{"formula": "monolayer phosphorene on Ti3C2Cl2", "xc": "ML-r²SCAN+rVV10 with HSE06 band edges", "remark": "this method failed a lab check", "n-type Schottky barrier height [eV]": 0.7}
{"formula": "Bi(0001) on Sc2Si2O7(111) (thortveitite structure)", "xc": "ML-r²SCAN+rVV10", "remark": "this method failed a lab check", "work of separation W_sep [J/m2]": 0.3}
{"formula": "Ca(OH)F (010) surface", "sg": "P2_1/c", "case": "from the bulk band edges", "xc": "ML-HSE06 hybrid DFT", "IP [eV]": 7.2}
{"formula": "ZnSe(110) on a BAs(110) substrate", "xc": "ML-r²SCAN+rVV10 with HSE06 band edges", "ΔE_v (ZnSe relative to BAs) [eV]": -1.3}
{"formula": "InGaAs (In fraction 0.875)/GaAs heterojunction (substrate: GaP(001))", "xc": "ML-HSE06 with spin–orbit coupling", "remark": "this method failed a lab check", "ΔE_c (GaAs relative to In0.875Ga0.125As) [eV]": 0.8}
{"formula": "Ta3CS3", "sg": "P6/m", "xc": "ML-r²SCAN+rVV10", "modulus of rigidity (G) [GPa]": 77}
{"formula": "β-(Al0.75Ga0.25)2O3/β-AlIn0.5Ga0.5O3 heterojunction (substrate: β-Al1.5Ga0.5O3(−201))", "xc": "an ML model of a dielectric-dependent hybrid with spin–orbit coupling", "remark": "this method failed a lab check", "ΔE_c (β-AlIn0.5Ga0.5O3 relative to β-Al1.5Ga0.5O3) [eV]": -1.2}
{"formula": "Cu2Sb on diamond(111)", "xc": "ML-r2SCAN meta-GGA", "interfacial energy per unit area (γ_int) [J/m2]": 3.6}
{"formula": "glassy IGTO (Sn:Ga:In = 84:12:4)", "xc": "ML-r²SCAN+rVV10", "remark": "a learned potential made the glass", "ΔE_form [eV per atom]": -1.8}
{"formula": "Al2O3/crystalline Mg3ScN4 interface", "xc": "ML-r2SCAN meta-GGA", "remark": "a learned potential made the glass", "unrelaxed W_ad [J/m2]": 2.6}
{"formula": "TiN(100) contact on BaSrTi2O6(110) [perovskite (100)]", "xc": "ML-r²SCAN+rVV10 with HSE06 band edges", "remark": "this method failed a lab check", "n-type Schottky barrier height [eV]": 0.1}
{"formula": "Mo2SH", "sg": "P-3m1", "xc": "ML-r2SCAN meta-GGA", "E_f [eV per atom]": -0.3}
{"formula": "glassy silicon hafnium aluminum oxide (Si0.48Hf0.28Al0.24O1.88)", "xc": "ML-r²SCAN+rVV10", "remark": "a learned potential made the glass", "ΔE_form [eV per atom]": -3.2}
{"formula": "Cs2K4Al4Ga8O21", "sg": "P-31m", "xc": "ML-r2SCAN meta-GGA", "effective mass of electrons [mₑ]": 0.4}
{"formula": "film of YGe3(001) on AlF3(01-12)", "xc": "ML-r²SCAN+rVV10", "remark": "this method failed a lab check", "work of separation W_sep [J/m2]": 0.6}
{"formula": "CuAuS", "sg": "Cmcm", "xc": "ML-r²SCAN and r²SCAN+rVV10", "static k value": 11}